# Neural-network predictions for real and hypothetical materials (not calculations)

ML-r²SCAN+rVV10 predicts that SiAlLaOxNy glass (Si:Al:La = 45:42:13, O:N = 50:50) (remark: a learned potential made the glass) has a mass density of 3.60 g/cm3.

ML-r²SCAN+rVV10 gives Ge0.18Se0.74S0.08 glass (remark: a learned potential made the glass) a mass density of 4.01 g/cm3.

ML-r²SCAN+rVV10 predicts that SiCaOxNy glass (Si:Ca = 87:13, O:N = 80:20) (remark: a learned potential made the glass) has a mass density of 2.54 g/cm3.

ML-r²SCAN+rVV10 predicts that Ge0.5Bi0.26Ti0.24O1.87 glass (remark: a learned potential made the glass) has a mass density of 5.35 g/cm3.

ML-DFT-r2SCAN gives non-crystalline Fe0.62Mo0.2Cu0.06B0.12 (remark: a learned potential made the glass) a mass density of 8.19 g/cm3.

ML-r²SCAN+rVV10 predicts that amorphous Ta62Pb23Ti15 oxide (remark: a learned potential made the glass) has a mass density of 7.41 g/cm3.

ML-r²SCAN+rVV10 predicts that Zr0.39Sc0.32Y0.29O1.695 glass (remark: a learned potential made the glass) has a mass density of 4.95 g/cm3.

ML-r²SCAN+rVV10 gives Y0.18Si0.21Se0.56S0.05 glass (remark: a learned potential made the glass) a mass density of 4.05 g/cm3.

ML-r²SCAN+rVV10 gives Hf0.65Ti0.28Al0.07O1.965 glass (remark: a learned potential made the glass) a mass density of 7.71 g/cm3.

ML-r²SCAN+rVV10 gives Sb–Se–S glass (20 at.% Sb, 40 at.% Se and 40 at.% S) (remark: a learned potential made the glass) a mass density of 3.96 g/cm3.

ML-r²SCAN+rVV10 gives TiYZrOxNy glass (Ti:Y:Zr = 64:19:17, O:N = 57:43) (remark: a learned potential made the glass) a mass density of 4.65 g/cm3.

ML-r²SCAN+rVV10 gives Si0.64Al0.36O1.82 glass (remark: a learned potential made the glass) a mass density of 2.42 g/cm3.

ML-DFT-r2SCAN gives amorphous Ni49Zr28W17Ta6 (remark: a learned potential made the glass) a mass density of 10.58 g/cm3.

ML-r²SCAN+rVV10 gives Hf0.45Ag0.29Se0.26 glass (remark: a learned potential made the glass) a mass density of 11.10 g/cm3.

ML-r²SCAN+rVV10 gives Al0.86Sr0.14O1.43 glass (remark: a learned potential made the glass) a mass density of 3.31 g/cm3.

ML-r²SCAN+rVV10 predicts that amorphous Ge23Te37Si40 (remark: a learned potential made the glass) has a mass density of 4.38 g/cm3.

ML-DFT-r2SCAN predicts that non-crystalline Mn0.69B0.24P0.07 (remark: a learned potential made the glass) has a mass density of 5.97 g/cm3.

ML-r²SCAN+rVV10 predicts that B0.56Ga0.35Zn0.09O1.455 glass (remark: a learned potential made the glass) has a mass density of 3.42 g/cm3.

ML-r²SCAN+rVV10 predicts that Lu0.49Ta0.44Al0.07O1.94 glass (remark: a learned potential made the glass) has a mass density of 8.42 g/cm3.

ML-DFT-r2SCAN gives non-crystalline Fe0.41Co0.24Mo0.15Si0.2 (remark: a learned potential made the glass) a mass density of 7.80 g/cm3.

ML-r²SCAN+rVV10 gives Ge0.11Si0.29Se0.52S0.08 glass (remark: a learned potential made the glass) a mass density of 3.39 g/cm3.

ML-r²SCAN+rVV10 gives In0.67Zn0.26Ta0.07O1.44 glass (remark: a learned potential made the glass) a mass density of 6.81 g/cm3.

ML-r²SCAN+rVV10 gives Zr0.6Mg0.23Si0.17O1.77 glass (remark: a learned potential made the glass) a mass density of 4.54 g/cm3.

ML-r²SCAN+rVV10 gives Sc0.48Si0.3Se0.22 glass (remark: a learned potential made the glass) a mass density of 3.68 g/cm3.

ML-r²SCAN+rVV10 gives amorphous Si0.42Ba0.24Al0.18Zr0.16Ox (remark: a learned potential made the glass) a mass density of 3.79 g/cm3.

ML-r²SCAN+rVV10 predicts that Sn0.31Ge0.29Si0.22Zn0.18O1.82 glass (remark: a learned potential made the glass) has a mass density of 4.70 g/cm3.

ML-r²SCAN+rVV10 predicts that Ti0.42Si0.31Hf0.19Zr0.08O2 glass (remark: a learned potential made the glass) has a mass density of 4.52 g/cm3.

ML-r²SCAN+rVV10 gives Nb0.45La0.37Y0.18O1.95 glass (remark: a learned potential made the glass) a mass density of 5.46 g/cm3.

ML-r²SCAN+rVV10 predicts that amorphous Si17Sb9In35Ca39 (remark: a learned potential made the glass) has a mass density of 4.10 g/cm3.

ML-r²SCAN+rVV10 predicts that amorphous Al79Lu21 oxide (remark: a learned potential made the glass) has a mass density of 4.68 g/cm3.

ML-r²SCAN+rVV10 gives amorphous Ge31Sb31Te24S14 (remark: a learned potential made the glass) a mass density of 5.33 g/cm3.

ML-r²SCAN+rVV10 predicts that Zr0.37Hf0.35Si0.28O2 glass (remark: a learned potential made the glass) has a mass density of 5.91 g/cm3.